# Neural-network predictions for materials that may not exist (not first-principles results)

We ran ML-r2SCAN+rVV10 with HSE06 band edges on the PtTe–1L-WSSe (S side down) interface (remark: this method failed a lab check) and found that its Φ$_{Bn}$ is 0.82 eV.

We ran ML-r2SCAN+rVV10 with HSE06 band edges on monolayer phosphorene on Ca2N (remark: this method failed a lab check) and found that its Φ$_{Bn}$ is 0.34 eV.